Neural-network predictions for real and hypothetical materials:

LaAs₂ (lanthanum diarsenide) [Cc], selenium atom occupying an arsenic lattice site (SeAs), in the growth regime where the defect forms most readily by ML-r2SCAN with HSE06 band edges (remark: further charges may be stable) -> defect formation energy with E_F halfway between the VBM and CBM 0.42 eV
Y3Mn2CoSb3S14O2 [P-1] by ML-HSE06 hybrid DFT -> optical dielectric constant 7.85